{"formula": "Tl3Mg2Sb4", "sg": "C2/m", "xc": "ML-r2SCAN+rVV10", "Im(ε) at 633 nm": 19.9}
{"formula": "cubic MnAuRh2", "sg": "Fm-3m, no. 225", "xc": "ML-r2SCAN", "ratio of absorption cross-section to particle volume for a small sphere suspended in water at wavelengths of 700 to 1350 nm [μm²/μm³]": 3.63}